{"formula": "PtI₂ bilayer", "xc": "ML-r2SCAN+rVV10", "remark": "this method failed a lab check", "work of separation [J/m²]": 0.313}
{"formula": "amorphous 68.1Nb₂O₅·31.9TiO₂", "xc": "ML-r2SCAN+rVV10", "remark": "a learned potential made the glass", "density [g/cm³]": 4.18}
{"formula": "amorphous SiO2/HfO2 with an oxide layer of 75% Zr and 25% Pa", "xc": "ML-r2SCAN meta-GGA", "remark": "a learned potential made the glass; this method failed a lab check; the HfO2 is largely crystalline", "threshold shift [V]": -0.096}
{"formula": "monoclinic Li₅Mg₅Rh₇Au₇", "sg": "Pm, monoclinic", "case": "(101̄) facet", "xc": "an ML model of the study of adsorption in HSE06 (starting from r2SCAN's structures)", "adsorption energy of S by HSE06 [eV]": -2.08}
{"formula": "a-Ag₃₉Ge₄₂S₁₉", "xc": "ML-r2SCAN+rVV10", "remark": "a learned potential made the glass", "formation energy [eV/atom]": 0.09}
{"formula": "monoclinic Al₃P₂HO₁₀", "sg": "P2₁/m, monoclinic", "xc": "ML-r2SCAN and r2SCAN+rVV10", "static dielectric constant": 6.7}
{"formula": "amorphous Lu₀.₉Al₀.₁O₂/GaSb", "xc": "ML-r2SCAN with hybrid band edges", "remark": "a learned potential made the glass; this method failed a lab check", "electron barrier [eV]": 2.34}
{"formula": "rhombohedral barium magnesium carbonate", "sg": "R3̄c, rhombohedral", "case": "Cl-on-O substitution, under the most favorable growth conditions for the defect", "xc": "ML-r2SCAN with HSE06 band edges", "remark": "further charges may be stable", "formation energy with Fermi level in mid gap [eV]": 3.18}